Rough figures, taken from calculations and perturbed at random.

For a B–Ga defect pair (B_Si–Ga_Si) in Si, the binding energy (positive = bound) for neutral pair from neutral constituents at the approximate DFT-HSE06 level of theory is 0.05 eV.
For a Li–Sn defect pair (Li_Zn–Sn_In) in GaInO4Zn (P2/m, no. 10, an ordered alloy), approximate DFT-HSE06 gives the binding energy (positive = bound) for neutral pair from neutral constituents as about 3.1 eV.
The approximate DFT-HSE06 result for the binding energy (positive = bound) for neutral pair from neutral constituents of N on O's site next to W on Hf's site in HfZrO4 (Pc, an ordered alloy) (remark: a level of N_O–W_Hf may be missing) is about 2.94 eV.
Applied to a N–Y defect pair (N_O–Y_Ti) in anatase (O2Ti), approximate DFT-HSE06 gives the binding energy (positive = bound) for neutral pair from neutral constituents as 1.44 eV.
For a F–Zn defect pair (F_O–Zn_In) in bixbyite In2O3, approximate DFT-HSE06 gives the binding energy (positive = bound) for neutral pair from neutral constituents as about 2.49 eV.
We consider a Sn–O defect pair (Sn_Si–O_i) in α-quartz O2Si (P3_221, no. 154), for which the approximate DFT-HSE06 binding energy (positive = bound) for neutral pair from neutral constituents is 0.30 eV.
Approximate DFT-HSE06 predicts the binding energy (positive = bound) for neutral pair from neutral constituents for O on C's site next to P on C's site in C (Fd-3m) to be about 3.77 eV.
The approximate DFT-HSE06 binding energy (positive = bound) for neutral pair from neutral constituents for a Li–Li defect pair (Li_Ga–Li_Ga) in beta-Ga2O3 (C2/m, no. 12) is about 3.01 eV.
The binding energy (positive = bound) for neutral pair from neutral constituents for an In–Sc defect pair (In_Hf–Sc_Hf) in monoclinic HfO2 (P2_1/c, no. 14), according to approximate DFT-HSE06, is about 0.26 eV.
The binding energy (positive = bound) for neutral pair from neutral constituents obtained with approximate DFT-HSE06 for a vacancy–vacancy defect pair (v_O–v_Ti) in anatase O2Ti (remark: the host may rearrange around v_O–v_Ti(0); the host may rearrange around v_Ti(0)) is 4.71 eV.
The approximate DFT-HSE06 data give the binding energy (positive = bound) for neutral pair from neutral constituents for La on Zr's site next to N on O's site in ZrSiO4 (I41/amd) as 1.72 eV.
